Estimates, from a fitted model

Columns: ML-estimated fundamental band gap [electron volts]; ML-estimated electronic dielectric constant
TlAsO2, 2.82 4.65
Zn2Tl3TaTe2Se4, 1.26 8.6
Cs3P, 1.05 6.6
K5B19O31, 6.60 2.34
P4/nmm Na3Mo0.97Se0.03BrO4, 4.40 2.73
Cs2PbBr2.65Cl3.35, 2.54 3.35
Cs3Ta2AsSe11, 1.48 5.8
Y4SnSe4O4, 1.17 6.2
HfS0.55Se1.45, 1.33 8.3
MnAsSe (No. 14), 1.18 11.2
KB15, 0.58 7.7
Ag6CdK2Cs3I13, 2.88 3.86
Co1.6Zr0.4NCl, 1.32 7.6
KNdTe2O6, 3.62 3.69
Cd0.5Al2.25Ag0.2375Cu0.0125Te4, 1.72 6.9
F-43m Cd0.0253Ga0.413Zn0.3967S, 3.27 5.7